Machine-learning estimates, not calculations

| Compound | Space group | System | Functional | Remark | Result |
|---|---|---|---|---|---|
| wurtzite GaN | - | complex of C on the Ga site and Ca replacing a Ga atom | estimated HSE06 | shallow levels aren't counted | ε(+1/0) − E_V 0.83 eV |
| monoclinic HfO2 | - | Nb-on-Hf substitution in the first coordination shell of one Mo atom in place of a host Hf atom | estimated HSE06 | shallow levels aren't counted | energy of the +2/+1 transition above the valence band top 3.05 eV |
| silicon | - | Ag on Si's site next to Sn on Si's site | ML-HSE06 | shallow levels aren't counted | transition level above valence band (+1/0) 0.2 eV |
| diamond (C) | - | nearest-neighbour configuration of an extra O atom between lattice sites and the F-on-C substitution | estimated HSE06 | shallow levels aren't counted | +2/+1 thermodynamic level (from VBM) 0.37 eV |
| alpha-quartz SiO2 | - | N substituting for O paired with Sc replacing a Si atom | ML-predicted HSE06 | shallow levels aren't counted | thermodynamic +3/+2 level above the valence band 0.76 eV |
| monoclinic ZrO2 | P21/c | hydrogen interstitial beside boron replacing a zirconium atom | ML-HSE06 | shallow levels aren't counted | transition level above valence band (+1/0) 0.72 eV |
| zinc-blende GaAs | F-43m | nearest-neighbour configuration of C at a site normally held by Ga and a single Cl atom replacing As | ML-estimated HSE06 | shallow levels aren't counted | transition level above valence band (+3/+2) 0.24 eV |
| crystalline InGaZnO4, with Ga and Zn ordered in rows | - | nearest-neighbor pair of Y replacing an In atom and Br substituting for O | ML-HSE06 | shallow levels aren't counted | energy of the +2/+1 transition above the valence band top 0.22 eV |